fcc In, dilute S dopant / ML-r²SCAN / heat of solution with respect to the pure elemental solute 0.2 eV
Ir (space group Fm-3m), dilute Eu dopant / ML-r²SCAN / heat of solution with respect to the pure elemental solute 1.1 eV
Al (space group Fm-3m), dilute Sn solute / ML-r²SCAN / heat of solution with respect to the pure elemental solute 1.1 eV
Cu, dilute Bi dopant / ML-r²SCAN / heat of solution with respect to the pure elemental solute 1.9 eV